# Neural-network predictions

compound & method & remark & result \\
\hline
amorphous Sb15Ge26Si18Se41 & ML-r²SCAN+D3 & a learned potential made the glass & predicted E$_g$ excluding tail states 1.4 eV \\
a-Te-Ga-Sb-S-As (23 at.% Ga, 15 at.% Sb, 13 at.% S and 5 at.% As, balance Te) & ML-r²SCAN+D3 & a learned potential made the glass & predicted E$_g$ excluding tail states 1.3 eV \\
amorphous S46Mg27Ta27 oxynitride with 27% N & ML-DFT (r2SCAN) & a learned potential made the glass & predicted gap with tail states 2.6 eV \\
amorphous As28Sb10Te62 & ML-hybrid DFT (HSE06) & a learned potential made the glass & predicted E$_g$ excluding tail states 1.2 eV \\
a-S-Si-As-Ge (26 at.% Si, 24 at.% As and 15 at.% Ge, balance S) & ML-r²SCAN+D3 & a learned potential made the glass & predicted E$_g$ excluding tail states 1.8 eV \\
a-Si-Ge-As-Te (18 at.% Ge, 13 at.% As and 8 at.% Te, balance Si) & ML-r²SCAN+D3 & a learned potential made the glass & predicted E$_g$ excluding tail states 1.5 eV \\
a-Se-Ge-Si (34 at.% Ge and 6 at.% Si, balance Se) & ML-hybrid DFT (HSE06) & a learned potential made the glass & predicted E$_g$ excluding tail states 2.2 eV \\
a-Si$_{18.8}$La$_{10.1}$Ta$_{7.2}$O$_{49.8}$N$_{14}$ & ML-hybrid DFT (HSE06) & a learned potential made the glass & predicted gap with tail states 4.1 eV \\
a-Se-Sb-S-O (35 at.% Sb, 14 at.% S and 11 at.% O, balance Se) & ML-hybrid DFT (HSE06) & a learned potential made the glass & predicted E$_g$ excluding tail states 1.9 eV \\
a-Te-Se-Si-Ge (26 at.% Se, 8 at.% Si and 6 at.% Ge, balance Te) & ML-hybrid DFT (HSE06) & a learned potential made the glass & predicted E$_g$ excluding tail states 1.5 eV \\
amorphous silicon aluminum scandium oxide (Si$_{0.66}$Al$_{0.29}$Sc$_{0.05}$O$_{1.83}$) & ML-DFT (r2SCAN) & a learned potential made the glass & predicted gap with tail states 4.5 eV \\
a-S-Ge-Si (33 at.% Ge and 30 at.% Si, balance S) & ML-r²SCAN+D3 & a learned potential made the glass & predicted E$_g$ excluding tail states 1.6 eV \\
a-As-Se-Te (25 at.% Se and 6 at.% Te, balance As) & ML-hybrid DFT (HSE06) & a learned potential made the glass & predicted E$_g$ excluding tail states 1.8 eV \\
a-Si-Mg-O (cation ratio Si:Mg = 76:24) & ML-DFT (r2SCAN) & a learned potential made the glass & predicted gap with tail states 4.5 eV \\
a-Se-Te-As (22 at.% Te and 7 at.% As, balance Se) & ML-hybrid DFT (HSE06) & a learned potential made the glass & predicted E$_g$ excluding tail states 1.7 eV \\
a-SiTiON (30.2 at.% Si, 4.1 at.% Ti, 59.8 at.% O and 5.9 at.% N) & ML-DFT (r2SCAN) & a learned potential made the glass & predicted gap with tail states 2.6 eV \\